# Learned estimates of DFT results for real and hypothetical materials

Task: estimate the ML-r2SCAN result for the Na7TlAg32F40(100) surface (space group P4).
Answer: surface energy 0.46 J/m²

Task: estimate the ML-r2SCAN+rVV10 result for a-Zr0.33Ag0.17Si0.14Se0.36 (remark: a learned potential made the glass).
Answer: density 6.18 g/cm³

Task: estimate the ML-r2SCAN with HSE06 band edges result for Zn incorporated on the Cu sublattice (Zn(Cu)) in RbCu2VS4 (space group Ama2) (remark: further charges may be stable).
Answer: transition level above valence band (+1/0) 0.98 eV

Q: What does ML-r2SCAN0 give for Cs2Cd2O3 (space group C2/m) (remark: without LO-TO splitting)?
A: The highest zone-center phonon is 563 cm⁻¹.

Q: What does ML-r2SCAN+rVV10 give for SrAlBi (space group Pnma)?
A: The bulk modulus is 36.5 GPa.

Q: What does ML-r2SCAN+rVV10 give for TaNi3(010) [Pmmn] on top of CuGaS2(110) [I-42d] (remark: this method failed a lab check)?
A: The work of separation is 2.63 J/m².

Q: What does ML-r2SCAN with HSE06 band edges give for a Sr self-interstitial (Sr(i)) in SrO (space group Pa-3) (in the growth regime where the defect forms most readily) (remark: further charges may be stable)?
A: The formation energy with Fermi level in mid gap is 3.35 eV.

Task: estimate the ML-r2SCAN+rVV10 result for Ca8MgBe7Sb8H8 (space group P3m1).
Answer: shear modulus 41.0 GPa